Within ML-r2SCAN+rVV10, glassy Y0.55Ge0.35La0.1O1.675 (remark: a learned potential made the glass) is found to have a tensile modulus of 97 GPa.
amorphous C55B45 at 1.526 g/cm³ was studied in ML-r2SCAN+rVV10 (remark: a learned potential made the glass), where its tensile modulus equals 130 GPa.
Within ML-r2SCAN+rVV10, amorphous W<sub>0.73</sub>Si<sub>0.12</sub>Ta<sub>0.1</sub>Y<sub>0.05</sub>O<sub>2.75</sub> (remark: a learned potential made the glass) is found to have a tensile modulus of 41 GPa.
amorphous In44Ba37Al19 oxide was studied in ML-r2SCAN+rVV10 (remark: a learned potential made the glass), where its tensile modulus equals 64 GPa.
Within ML-r2SCAN+rVV10, glassy Al0.64Ge0.23Sn0.13O1.68 (remark: a learned potential made the glass) is found to have a tensile modulus of 138 GPa.
Within ML-r2SCAN+rVV10, glassy Ge0.22As0.5Te0.28 (remark: a learned potential made the glass) is found to have a tensile modulus of 28 GPa.
Within ML-r2SCAN+rVV10, glassy Si0.57Al0.22B0.21O1.785 (remark: a learned potential made the glass) is found to have a tensile modulus of 62 GPa.
amorphous Si67Ta17Ir10Sc6 oxide was studied in ML-r2SCAN+rVV10 (remark: a learned potential made the glass), where its tensile modulus equals 68 GPa.
Within ML-r2SCAN meta-GGA, amorphous Co54B27Zr19 (remark: a learned potential made the glass; the modulus is about 15% above a fully relaxed glass's) is found to have a tensile modulus of 174 GPa.
glassy Si–C–H (76 at.% Si, 16 at.% C and 8 at.% H, ρ = 2.190 g/cm³) was studied in ML-r2SCAN+rVV10 (remark: a learned potential made the glass), where its tensile modulus equals 111 GPa.
Within ML-r2SCAN+rVV10, glassy Sn0.04Si0.15Sb0.09Se0.72 (remark: a learned potential made the glass) is found to have a tensile modulus of 14 GPa.
Within ML-r2SCAN+rVV10, glassy Ta0.32Nb0.23Ti0.23Zn0.22O2.055 (remark: a learned potential made the glass) is found to have a tensile modulus of 92 GPa.
Within ML-r2SCAN+rVV10, glassy Sn0.15Ga0.11P0.55Te0.19 (remark: a learned potential made the glass) is found to have a tensile modulus of 41 GPa.
amorphous C60B27N13 at 2.449 g/cm³ was studied in ML-r2SCAN+rVV10 (remark: a learned potential made the glass), where its tensile modulus equals 299 GPa.
Within ML-r2SCAN+rVV10, glassy O0.89H0.11 (ρ = 2.910 g/cm³) (remark: a learned potential made the glass) is found to have a tensile modulus of 264 GPa.
glassy HfWSiOxNy (Hf:W:Si = 48:35:17, O:N = 84:16) was studied in ML-r2SCAN+rVV10 (remark: a learned potential made the glass), where its tensile modulus equals 94 GPa.
Within ML-r2SCAN+rVV10, glassy ScHfLaAlOxNy (Sc:Hf:La:Al = 33:25:22:20, O:N = 60:40) (remark: a learned potential made the glass) is found to have a tensile modulus of 125 GPa.
amorphous W68Si17P15 was studied in ML-r2SCAN meta-GGA (remark: a learned potential made the glass; the modulus is about 15% above a fully relaxed glass's), where its tensile modulus equals 224 GPa.
glassy Ga0.45In0.42Ti0.13O1.565 was studied in ML-r2SCAN+rVV10 (remark: a learned potential made the glass), where its tensile modulus equals 112 GPa.
Within ML-r2SCAN+rVV10, glassy HfAlSiOxNy (Hf:Al:Si = 62:29:9, O:N = 19:81) (remark: a learned potential made the glass) is found to have a tensile modulus of 181 GPa.
glassy Al0.42B0.32Hf0.26O1.63 was studied in ML-r2SCAN+rVV10 (remark: a learned potential made the glass), where its tensile modulus equals 118 GPa.
Within ML-r2SCAN+rVV10, glassy Ge0.51Sb0.41S0.08 (remark: a learned potential made the glass) is found to have a tensile modulus of 49 GPa.
Within ML-r2SCAN+rVV10, glassy Si0.1Sb0.13Te0.4Se0.37 (remark: a learned potential made the glass) is found to have a tensile modulus of 17 GPa.
Within ML-r2SCAN+rVV10, glassy Mg0.56Ti0.24Te0.15La0.05O1.415 (remark: a learned potential made the glass) is found to have a tensile modulus of 104 GPa.
amorphous Al48Ta41Hf11 oxide was studied in ML-r2SCAN+rVV10 (remark: a learned potential made the glass), where its tensile modulus equals 120 GPa.
glassy Ge0.44As0.56 was studied in ML-r2SCAN+rVV10 (remark: a learned potential made the glass), where its tensile modulus equals 49 GPa.
Within ML-r2SCAN+rVV10, glassy GeSrYBaOxNy (Ge:Sr:Y:Ba = 70:15:8:7, O:N = 53:47) (remark: a learned potential made the glass) is found to have a tensile modulus of 86 GPa.
Within ML-r2SCAN+rVV10, amorphous Si51Al49 oxynitride with 37% N (remark: a learned potential made the glass) is found to have a tensile modulus of 163 GPa.
amorphous Si77Mg23 oxynitride with 15% N was studied in ML-r2SCAN+rVV10 (remark: a learned potential made the glass), where its tensile modulus equals 98 GPa.
Within ML-r2SCAN+rVV10, glassy Zn0.86Sn0.08Si0.06O1.14 (remark: a learned potential made the glass) is found to have a tensile modulus of 94 GPa.
Within ML-r2SCAN+rVV10, glassy Ta0.85Y0.15O2.35 (remark: a learned potential made the glass) is found to have a tensile modulus of 93 GPa.
amorphous Al<sub>0.62</sub>B<sub>0.38</sub>O<sub>x</sub> was studied in ML-r2SCAN+rVV10 (remark: a learned potential made the glass), where its tensile modulus equals 111 GPa.